Estimates, from a fitted model

For each compound: ML-estimated bandgap [eV]; ML-estimated volume per atom [Å^3]; ML-estimated formation enthalpy [eV/atom]; ML-estimated characteristic Debye temperature [K]; ML-estimated thermal conductivity [W/(m K)]
CeCsSb<sub>2</sub>Se<sub>5</sub> 1.03 31.6 -1.0 155 0.470
OsS<sub>1.98</sub>Se<sub>0.02</sub> 2.04 14.82 -0.51 447 19.6
As<sub>0.29</sub>P<sub>0.71</sub> 0.19 20.3 -0.03 273 13.5
Cs<sub>6</sub>Mg<sub>4</sub>Y<sub>3</sub>Cl<sub>23</sub> 7.11 29.8 -2.5 199 0.70
Sc1.94Cr0.06S3 1.93 20.9 -2.1 414 3.16
Ba<sub>2</sub>SiTe<sub>2</sub>S<sub>2</sub> 2.42 31.2 -1.6 181 0.83
SiNF 6.93 11.81 -2.2 644 21.1
monoclinic La<sub>2</sub>MnAu<sub>0.06</sub>Ni<sub>0.94</sub>O<sub>6</sub> (P2<sub>1</sub>/c) 1.33 11.69 -2.8 402 2.96
monoclinic LaHo<sub>3</sub>Te<sub>0.48</sub>S<sub>5.52</sub> (P2<sub>1</sub>/m) 2.08 24.1 -2.3 265 1.23
Cu<sub>20</sub>Cs<sub>3</sub>O<sub>13</sub> 1.86 15.70 -0.78 200 1.40
CsSrCO3F 6.36 17.65 -2.6 293 1.17
InCsW<sub>2</sub>O<sub>8</sub> 4.62 19.65 -2.2 228 2.48
Sb<sub>0.8</sub>As<sub>1.2</sub>S<sub>3</sub> 2.02 23.7 -0.23 204 1.09
Mg<sub>2</sub>Pr<sub>3</sub>As<sub>6</sub> 0.73 23.5 -1.1 285 2.09
ScNaS<sub>2</sub>O<sub>6</sub> 5.65 13.82 -2.2 387 2.51
KI<sub>0.9</sub>Br<sub>0.1</sub> 5.89 43.3 -1.7 133 1.73